Output of a DFT surrogate for real and hypothetical materials (not first-principles results).

Within ML-DFT (r2SCAN), orthorhombic Y5Si4 (Pnma) is found to have a zero point energy of 33.9 meV/atom.

Within ML-r2SCAN+U, NiSiO3 (R-3c) is found to have a zero point energy of 90 meV/atom.

Within ML-r2SCAN+rVV10, cubic Ca3P2 (Ia-3) is found to have a zero point energy of 36.0 meV/atom.

Within ML-r2SCAN+rVV10, tetragonal BaClF (P4/nmm) is found to have a zero point energy of 29.6 meV/atom.

Within ML-DFT (r2SCAN), monoclinic MoInN3 (P2_1/m) is found to have a zero point energy of 74.0 meV/atom.

Within ML-r2SCAN+U, tetragonal FeCuSeO (P4_12_12) is found to have a zero point energy of 40.8 meV/atom.

Within ML-DFT (r2SCAN), monoclinic AlInMo2Ti8 (C2/c) is found to have a zero point energy of 36.3 meV/atom.

BiMg2ZrO6 (R3) was studied in ML-DFT (r2SCAN), where its zero point energy equals 62.0 meV/atom.

monoclinic Tb2ZnPtO6 (P2_1/c) was studied in ML-DFT (r2SCAN), where its zero point energy equals 60.4 meV/atom.

Within ML-DFT (r2SCAN), orthorhombic La2GaSbO7 (Imma) is found to have a zero point energy of 61.3 meV/atom.

cubic TaPdSn (F-43m) was studied in ML-DFT (r2SCAN), where its zero point energy equals 24.9 meV/atom.

scheelite-type KReO4 was studied in ML-DFT (r2SCAN), where its zero point energy equals 67.0 meV/atom.

Within ML-DFT (r2SCAN), rhombohedral Hf8O5Pd3 (R-3m) is found to have a zero point energy of 40.0 meV/atom.

triclinic Sr3Ga3As5 (P-1) was studied in ML-DFT (r2SCAN), where its zero point energy equals 26.1 meV/atom.

Within ML-r2SCAN+rVV10, YInSeTe (P-6m2) is found to have a zero point energy of 18.7 meV/atom.

rhombohedral Ba3RaRhO6 (R-3c) was studied in ML-DFT (r2SCAN), where its zero point energy equals 43.7 meV/atom.